Estimates, from a fitted model

For each compound: ML-estimated band gap [electronvolts]; ML-estimated thermal expansion coefficient [10⁻⁶/K]; ML-estimated formation enthalpy [eV/atom]
BiPbI0.2Cl0.8O2: 2.46 16.7 -1.3
CsGe4SiBO12: 5.39 5.6 -2.3
Sb2Te2.95S0.05: 0.29 16.9 -0.12
CuN2Ti1.6Zr0.4S2: 0.57 9.0 -1.2
MgIn2As4Sn: 0.76 5.1 -0.34
Bi2As3H3O9: 3.34 19.9 -1.2
CsSn0.4Mn0.6Br3: 2.77 28.2 -1.5
ordered CdSnP0.5As1.5: 0.47 5.9 -0.16
Fe9Cl8O13: 2.00 15.6 -1.3
Gd4AlSbS9: 2.32 11.9 -1.8
Gd4InAsS9: 2.27 12.3 -1.7
Dy0.4Lu0.6AsO4: 5.50 5.2 -2.7
Y0.9In0.1N: 1.97 9.6 -1.7
NbOBr1.94I0.06: 1.39 18.8 -1.7
Y(CuS)3: 1.67 12.9 -1.0
TbNb2SmO8: 4.61 9.0 -3.4